Calculated results with some random noise added

Calculations on Be migration by the interstitial mechanism in Al2O3 [R-3c] (corundum, charge +2) with approximate r2SCAN yield a migration barrier (in all three dimensions) of 1.49 eV.
Calculations on a complex of Al in place of one C atom and As replacing a C atom in cubic diamond (C) with approximate HSE06 (remark: at or just beyond a band edge in HSE06) yield an energy of the 0/-2 transition above the valence band top of 4.95 eV.
Calculations on N at an O site paired with a missing O atom in rhombohedral LaAlO3 with approximate HSE06 yield a charge-neutral pair binding energy of 2.27 eV.
With approximate HSE06, we obtain for Al on Sn's site next to a vacancy of O in rutile SnO2 a defect-pair binding energy for Al_Sn(0) + v_O(+2) → Al_Sn–v_O(+2) of 0.72 eV.
Calculations on the Si_Ga-V_Ga pair in alpha-GaN with approximate HSE06 yield a binding energy for all-neutral constituents of 2.64 eV.
With approximate HSE06, we obtain for a single Si atom replacing Hf and one Si atom in place of a host Hf atom side by side in HfO2 [Pca21] (remark: the host may rearrange around Si_Hf–Si_Hf(+2)) an energy of the +2/+1 transition below the conduction band bottom of 5.29 eV.
With approximate HSE06, we obtain for a vacancy of O next to a vacancy of O in quartz-type GeO2 (remark: v_O–v_O(+4) may not be converged) a binding energy at E_F = the host's own trapped hole's level of -0.31 eV.
With approximate HSE06, we obtain for the +3 state of Co in interstitial configuration in In2O3 (bixbyite) (remark: At the highest saddle the closed shell isn't the lowest electronic state; If the spin changes on the way, to 2 unpaired electrons, the barrier in r2SCAN in the smaller cell could be as low as 1.27 eV; If the spin changes on the way, to 4 unpaired electrons, the barrier in r2SCAN could be as low as 1.04 eV; If the spin changes on the way, to 4 unpaired electrons, the barrier in HSE06 could be as low as 0.83 eV) a migration barrier (in all three dimensions) of 2.21 eV.
With approximate HSE06, we obtain for substitutional B on the Si site immediately neighbouring a vacancy on the O sublattice in HfSiO4 [I41/amd] a binding energy for all-neutral constituents of 3.69 eV.
With approximate HSE06, we obtain for O at an As site paired with a Te_As substitution in ZB GaAs (remark: the host may rearrange around O_As–Te_As(0)) a E(+2/0) − E_VBM of 0.35 eV.
Calculations on the P_S-V_S pair in 2H-MoS2 [P63/mmc] with approximate HSE06 yield a transition level above valence band (0/-1) of 0.16 eV.
Calculations on a complex of the Cd vacancy and a H_i interstitial in zinc-blende CdTe with approximate HSE06 yield a binding energy of the -1 complex of 1.16 eV.
With approximate HSE06, we obtain for Be at a Ga site next to Li substituting for Ga in β-Ga2O3 (remark: the host may rearrange around Be_Ga–Li_Ga(+2); the host may rearrange around Be_Ga–Li_Ga(+1)) a transition level above valence band (+2/+1) of 0.33 eV.
Calculations on the interstitial C atom [-2] in Si3N4 [P63/m] (β-phase) with approximate r2SCAN yield a diffusion barrier (along [0 0 1]) of 1.54 eV.
Calculations on a vacant N site and substitutional Ge on the Al site on neighbouring sites in wurtzite AlN [P63mc] with approximate HSE06 yield a +2/+1 charge-state transition energy above the VBM of 3.44 eV.
With approximate HSE06, we obtain for a complex of a single Ti atom replacing Hf and Y occupying one Zr site at nearest-neighbour separation in Hf0.5Zr0.5O2 in hafnia's polar orthorhombic form, with Hf and Zr in alternate (001) planes an energy lowering upon pairing, Ti_Hf(-1) + Y_Zr(-1) → Ti_Hf–Y_Zr(-2) of 0.1 eV.
With approximate HSE06, we obtain for the O interstitial paired with the B-on-Si substitution at nearest-neighbour distance in silicon a binding energy (positive if they attract) (B_Si(-1) + O_i(0) → B_Si–O_i(-1)) of -0.22 eV.
With approximate HSE06, we obtain for an interstitial H atom in the first coordination shell of Sc substituting for Mg in MgO [Fm-3m] a +2/0 thermodynamic level (from VBM) of 4.13 eV.
With approximate HSE06, we obtain for a complex of substitutional Ge on the Y site and Ca occupying one Y site at nearest-neighbour separation in cubic Y2O3 [Ia-3] (remark: some electrons of Ca_Y–Ge_Y(-4) may be the host's own; some electrons of Ge_Y(-3) may be the host's own) a binding energy (positive if they attract) (Ca_Y(-1) + Ge_Y(-3) → Ca_Y–Ge_Y(-4)) of -0.24 eV.
With approximate HSE06, we obtain for a nearest-neighbor pair of the O vacancy and Sr replacing a La atom in A-La2O3 an energy lowering upon pairing, Sr_La(-1) + v_O(+2) → Sr_La–v_O(+1) of 0.63 eV.
With approximate HSE06, we obtain for the O_i defect and Si substituting for Zr side by side in monoclinic ZrO2 a thermodynamic 0/-2 level above the valence band of 2.37 eV.
With approximate HSE06, we obtain for Al on Si's site next to a vacancy of O in sinoite (Si2N2O) a binding energy of the -1 complex of 0.2 eV.
With approximate HSE06, we obtain for the V_As-H_i complex in zinc-blende AlAs a binding energy (attraction positive) for v_As(-1) + H_i(-1) → v_As–H_i(-2) of 1.22 eV.
Calculations on the interstitial Au atom [+1] in 4H-SiC with approximate r2SCAN yield a diffusion barrier (within the (0 0 1) plane) of 0.95 eV.
Calculations on C replacing a Ge atom paired with a V_Ge vacancy in diamond-cubic Ge [Fd-3m] with approximate HSE06 yield a reaction energy gain for C_Ge(0) + v_Ge(-2) → C_Ge–v_Ge(-2) of -0.01 eV.
With approximate HSE06, we obtain for the first-neighbour pair formed by the Y_Sn substitutional defect and one H atom in an interstitial position in α-SnO a neutral-state association energy of 1.21 eV.
Calculations on S_P bound to a nearest-neighbour P vacancy carrying total charge +2 in InP (zinc-blende) with approximate HSE06 (remark: The guest and the vacancy have formal charges of one sign, so they may repel, and be kept together only by the definition) yield a migration energy (in all three dimensions) of 2.49 eV.
Calculations on Cr(i), q = +3 in InGaZnO4 [P2/m] (ordered crystalline, unpaired electrons: 3) with approximate r2SCAN (remark: r2SCAN's barrier changed by +0.41 eV from the smaller supercell to the larger, so it may not be converged in the cell's size) yield a hopping barrier for long-range diffusion (along [0 1 0]) of 1.1 eV.
Calculations on a nearest-neighbor pair of a N atom occupying an O site and Ga replacing a Si atom in alpha-quartz SiO2 [P3221] with approximate HSE06 yield a 0/-1 level below the conduction band minimum of 5.26 eV.
With approximate HSE06, we obtain for a complex of O at a site normally held by Se and the Se vacancy at nearest-neighbour separation in 2H-WSe2 [P63/mmc] a E_B (neutral) of 0.17 eV.
With approximate HSE06, we obtain for substitutional In on the Zn sublattice paired with Mg in place of one Zn atom in wurtzite ZnO [P63mc] a binding energy evaluated at mid-gap of -0.21 eV.
With approximate r2SCAN, we obtain for interstitially diffusing Ni with charge +1 in ZnSe (zinc-blende, unpaired electrons: 1) (remark: The search reached its limit of time before it had tried every likely hop, so a lower path is likelier than usual) a migration barrier (in all three dimensions) of 0.22 eV.